Estimates, from a fitted model

Columns: ML-estimated volume per atom [Å³ per atom]; ML-estimated enthalpy of formation [eV per atom]
Pd2Th3: 26.0 -0.68
UBiIr: 23.6 -0.56
ThIO (P4/nmm, No. 129): 25.1 -2.8
Th3V3AgF20: 14.39 -3.6
U3B6Au20: 16.19 -0.09
PrEuTh4 (C2/c): 34.9 -0.04
N2NbU2: 15.27 -1.2
U3Mn4Cs2H52O48: 10.38 -1.3
Mo2URb2O10: 18.41 -2.5
ThV8O18: 11.09 -2.7
ThP2Os2 (I4/mmm): 16.76 -0.9
U0.04La1.96Au2Cd: 26.1 -0.71
Mn3Np3Si2Sb3O22: 13.44 -2.5
UCrGe: 18.21 -0.37
Li2UTe2O8: 14.63 -2.1
NpB2Au2: 15.05 -0.32